Calculated results with some random noise added

approximate hybrid DFT (HSE06) predicts that a hafnium-for-zirconium substitution complexed with a germanium-for-zirconium substitution (HfZr–GeZr) in baddeleyite (O2Zr) has a binding energy Eb for Fermi level at the host's own trapped hole's level (energy released on pairing) of -0.02 eV.
approximate hybrid DFT (HSE06) gives a vacancy on the oxygen sublattice complexed with a scandium-for-hafnium substitution (VO–ScHf) in monoclinic HfO4Zr [Pc] (ordered alloy structure) a binding energy Eb for Sc_Hf^-1 + V_O^+2 -> (Sc_Hf-V_O)^+1 (energy released on pairing) of 0.93 eV.
approximate hybrid DFT (HSE06) predicts that a tungsten-for-indium substitution complexed with a carbon-for-oxygen substitution (WIn–CO) in cubic In2O3 (remark: C_O–W_In(+7) has rearranged away from the named sites; the host may rearrange around C_O–W_In(+7); C_O–W_In(+7) may not be converged; the host may rearrange around C_O(+4); a level of C_O–W_In may be missing) has a binding energy Eb for C_O^+4 + W_In^+3 -> (C_O-W_In)^+7 (energy released on pairing) of -3.85 eV.
approximate hybrid DFT (HSE06) gives interstitial hydrogen complexed with substitutional boron (H_i–B_Si) in diamond cubic Si a binding energy Eb for Fermi level at the valence band maximum (energy released on pairing) of 1.1 eV.